# Output of a DFT surrogate for materials that may not exist (not calculations)

Calculations on SbO(PO4) in C2/c (at 300 K) with ML-DFT (r2SCAN) yield a lattice thermal conductivity in 100 nm grains of 4.7 W/(m K).